Throughout this document, values are a machine-learned model's estimates of what the named functional would produce, not calculations or measurements. Some random noise has been added.

Based on surrogate r2SCAN+rVV10, the relaxed work of separation (impurity left on the energetically preferred surface) for In(101)/Sr-terminated SrVO3(001) with Mn at 0.75 monolayer coverage between film and substrate (remark: this method has passed no lab check, and failed one on pairs that react) is estimated at about 1.0 J m-2.
Note on a layer of Rh(111) on a substrate of VN(001) with 10.9 F atoms per square nanometre sandwiched between them (remark: not checked against measurements): relaxed work of adhesion with surrogate r2SCAN is 0.50 J m-2.
Modelling Ir(001) on Li2SiO3(100) with F at 8.7 atoms per nm² between them (remark: not checked against measurements) with surrogate r2SCAN, one finds that the work of separation (relaxed, with the impurity staying on whichever surface gives the lower energy) is 0.3 J m-2.
In this work, the relaxed separation work (lower of the values for leaving the impurity on the film or on the substrate) for Co(0001) on baddeleyite-type ZrO2(001) with O at a dose of 7.5e14 cm^-2 between them (remark: not checked against measurements) at the surrogate r2SCAN level is 0.9 J m-2.
As for In(101) in contact with polar orthorhombic hafnia-type ZrO2(210) across an interface containing an amount of C equivalent to 2/3 ML (remark: not checked against measurements), the relaxed work of separation (cost per unit area of detaching the film, with the impurity on the more favourable face) with surrogate r2SCAN comes out at about 0.0 J m-2.
The surrogate r2SCAN number for the impurity-modified work of separation of Al3Sc(111) deposited over N at a dose of 3.7e14 cm^-2 on Ta2C(0001) (remark: not checked against measurements) is about 3.2 J m-2.
System: Zr(0001) on Sc2O3(110) with Cl at 2.2 atoms per nm² between them (remark: not checked against measurements); functional: surrogate r2SCAN; relaxed work of separation: about 1.13 J m-2.
Using surrogate r2SCAN+rVV10, we find that the impurity-modified work of separation for Be(0001) bonded to MgF2(101) with an amount of Mg equivalent to 0.29 ML in between (remark: this method failed a lab check: a work of adhesion's change between two substrates) is 0.9 J m-2.
Applied to a layer of Cd(0001) on a substrate of LaOBr(001) with H impurities at 2.3e14 cm⁻² sandwiched between them (remark: this method failed a lab check: a work of adhesion's change between two substrates), surrogate r2SCAN+rVV10 gives the relaxed interfacial work of separation as 0.4 J m-2.
Turning to Ir(111) bonded to baddeleyite-type ZrO2(-111) with 0.57 ML of H in between (remark: not checked against measurements), the surrogate r2SCAN relaxed separation work amounts to 0.5 J m-2.
The surrogate r2SCAN functional places the relaxed separation work (lower of the values for leaving the impurity on the film or on the substrate) for the Ru(0001)/NbC(001) stack with a sheet density of 2.9e14 S atoms per cm² between the layers (remark: not checked against measurements) at about 0.91 J m-2.
For a system consisting of In(101) deposited over 1/4 ML of O on ZnO(10-10) (remark: this method failed a lab check: a work of adhesion's change between two substrates), the surrogate r2SCAN+rVV10 work of separation is 1.3 J m-2.
Based on surrogate r2SCAN, the relaxed work of separation (cost per unit area of detaching the film, with the impurity on the more favourable face) for Ir(001) in contact with TiO2-terminated BaTiO3(001) across an interface containing 3.2e14 B atoms per square centimetre (remark: not checked against measurements) is estimated at 1.50 J m-2.
